Machine-learning estimates, not calculations

Task: estimate the ML-HSE06 result for the Be-on-Al substitution immediately neighbouring Ge on the Al sublattice in sapphire (Al2O3).
Answer: stabilization energy of the pair in Be_Al(+1) + Ge_Al(+1) → Be_Al–Ge_Al(+2) -0.12 eV

Q: What does ML-estimated HSE06 give for Pt on Si's site next to interstitial Co in silicon?
A: The complex binding energy with E_F at mid-gap is 0.72 eV.

Q: What does ML-HSE06 give for a nearest-neighbor pair of Zr on the Al site and Cl in place of one N atom in wurtzite AlN?
A: The binding energy (attraction positive) for Cl_N(0) + Zr_Al(-1) → Cl_N–Zr_Al(-1) is 1.28 eV.

Task: estimate the ML-estimated HSE06 result for the nearest-neighbour pair of an interstitial Ni atom and interstitial K in wurtzite GaN.
Answer: neutral complex dissociation energy 0.17 eV